Estimated by a model fitted to DFT

crystal, theory, work of separation [J/m2]
Pnma SrSnO3(101) on C2/c NdB3O6(10-1), ML-estimated r2SCAN+rVV10, 1.4